formula & method & remark & dens. [g cm⁻³] \\
\hline
a-Ge–Sb–Te (15 at.% Ge, 32 at.% Sb and 53 at.% Te) & ML-r2SCAN+rVV10 & a learned potential made the glass & 5.78 \\
amorphous Al–Zr–Sc–B alloy (42 at.% Al, 29 at.% Zr, 12 at.% Sc and 17 at.% B) & ML-r²SCAN & a learned potential made the glass & 4.31 \\
a-SnInMgO$_x$ (Sn:In:Mg = 58:27:15) & ML-r2SCAN+rVV10 & a learned potential made the glass & 6.33 \\
amorphous Mg–B alloy (65 at.% Mg and 35 at.% B) & ML-r²SCAN & a learned potential made the glass & 2.05 \\
a-LaAlSiZrO$_x$ (La:Al:Si:Zr = 50:21:19:10) & ML-r2SCAN+rVV10 & a learned potential made the glass & 5.05 \\
a-GaZrZnO$_x$ (Ga:Zr:Zn = 63:22:15) & ML-r2SCAN+rVV10 & a learned potential made the glass & 5.28 \\
amorphous Cu59Bi33Na8 oxide & ML-r2SCAN+rVV10 & a learned potential made the glass & 6.82 \\
a-SiB (atomic ratio Si:B = 52:48) & ML-r²SCAN & a learned potential made the glass & 4.13 \\
amorphous hafnium silicon titanium oxide (Si/(Hf+Si+Ti) = 0.38, Ti/(Hf+Si+Ti) = 0.15) & ML-r2SCAN+rVV10 & a learned potential made the glass & 5.73 \\
a-HfAlBO$_x$ (Hf:Al:B = 59:38:3) & ML-r2SCAN+rVV10 & a learned potential made the glass & 7.40 \\
amorphous Cu–Ti–Mg–Hf alloy (51 at.% Cu, 24 at.% Ti, 18 at.% Mg and 7 at.% Hf) & ML-r²SCAN & a learned potential made the glass & 6.66 \\
amorphous niobium silicon oxide (Si/(Nb+Si) = 0.24) & ML-r2SCAN+rVV10 & a learned potential made the glass & 3.67 \\
amorphous zinc gallium barium oxide (Ga/(Zn+Ga+Ba) = 0.07, Ba/(Zn+Ga+Ba) = 0.05) & ML-r2SCAN+rVV10 & a learned potential made the glass & 5.50 \\
a-Ta–Ge–As–Se (13 at.% Ta, 7 at.% Ge, 20 at.% As and 60 at.% Se) & ML-r2SCAN+rVV10 & a learned potential made the glass & 5.16 \\
a-LaKMgO$_x$ (La:K:Mg = 71:24:5) & ML-r2SCAN+rVV10 & a learned potential made the glass & 5.45 \\
a-InTiSnO$_x$ (In:Ti:Sn = 55:24:21) & ML-r2SCAN+rVV10 & a learned potential made the glass & 6.21 \\